PrY2Ge2 in I4/mmm; ML-r²SCAN; elastic constant C12 51 GPa
monoclinic SrMg3Sn2C6N8 in P21; ML-GGA-PBEsol; net magnetic moment μ 0.00 μB/atom
Rh3Al9Si in P63/mmc; ML-r²SCAN; daylight transmission at 10 nm thickness 16 %
hexagonal Zr6CoC2 in P-62m; ML-r²SCAN; density of electronic states at εF 0.9 per eV per atom